## Nb4N5 contact on ZnO (000-1)
ML-r2SCAN with HSE06 band edges results
remark: this method failed a lab check
electron barrier: 0.17 eV

## amorphous Ga46Sn20Al17W17 oxide
ML-r²SCAN results
remark: a learned potential made the glass
static dielectric constant: 11.3

## W4Ir5Ga in P4/mmm, no. 123
ML-r²SCAN results
plasma frequency: 6.19 eV

## Sc2Se2O7 in Fd-3m, at 300 K
ML-r²SCAN results
isotopically pure lattice thermal conductivity: 2.32 W/(m K)

## C49-TiSi2 on diamond(111)
ML-r2SCAN with HSE06 band edges results
remark: this method failed a lab check
electron barrier: 3.93 eV

## TiTaB2 in Amm2, Ta and B on each other's sites, charge: 0
ML-r²SCAN results
energy to exchange two nearby atoms: 6.68 eV

## amorphous Pb21Ge57S22 (at.%)
ML-r2SCAN+rVV10 results
remark: a learned potential made the glass
formation energy: -0.06 eV/atom

## Ca5Si3 on diamond(110)
ML-r2SCAN with HSE06 band edges results
remark: this method failed a lab check
electron barrier: 4.03 eV

## P21/c Ca3WO6(001) on P-3m1 HfSe2(0001)
ML-r2SCAN+rVV10 with HSE06 band edges results
valence offset (film less substrate): -1.02 eV

## Ba4Al2Te2Se5 in P4/mbm, no. 127, 300 K
ML-r2SCAN+rVV10 results
isotopically pure lattice thermal conductivity: 1.33 W/(m K)

## LaPd in Pnma, no. 62
ML-r²SCAN results
estimated band gap: 0.00 eV

## TiOF (titanium(III) oxyfluoride) in P2/m, no. 10
ML-HSE06 results
estimated band gap: 1.33 eV

## bcc molybdenum, dilute Fe impurity
ML-r²SCAN results
heat of solution from its element: 0.61 eV

## BaBiO(AsO4) in P-1, no. 2
ML-r²SCAN results
mean linear thermal expansion at 300 K: 12.5 ppm/K

## Sr2Ca2Lu4Cl2O9 in Fd-3m
ML-r2SCAN+rVV10 results
bulk modulus: 93 GPa

## In0.375Al0.625As0.6875Sb0.3125/In0.5625Ga0.4375As on AlSb(110)
ML-HSE06 with spin–orbit coupling results
remark: this method failed a lab check
electron barrier from the first layer into the second: -0.83 eV

## SrNi2RuMg4 in R-3m, no. 166
ML-r²SCAN results
formation energy: -0.03 eV/atom

## W2O3(PO4)2 in Pnma, no. 62
ML-r2SCAN+U results
shear modulus: 41.7 GPa

## interface of GaAsP (6.25% P) with ZnTe, pseudomorphic on AlAs0.6875Sb0.3125(001)
ML-HSE06 with spin–orbit coupling results
remark: this method failed a lab check
hole barrier from the first layer into the second: -0.04 eV

## Ba3CeBi3 in R3c, no. 161, temperature: 300
ML-r²SCAN results
mean lattice thermal conductivity with one isotope of each element at 300 K by the Boltzmann equation in r2SCAN: 1.04 W/(m K)

## NbZr2Sn6 in P6/mmm, no. 191
ML-r²SCAN results
shear modulus: 51 GPa

## R-3m KLaO2 (10-14)/Fm-3m Mg2Sn (110) junction
ML-r2SCAN+rVV10 with HSE06 band edges results
valence offset (film less substrate): -3.46 eV

## Li3NbS4 in P-43m, no. 215
ML-HSE06 results
estimated band gap: 3.79 eV

## Fm-3m LaTe (100) on Fm-3m Ag (111)
ML-r2SCAN+rVV10 results
remark: this method failed a lab check
work of separation: 1.33 J/m²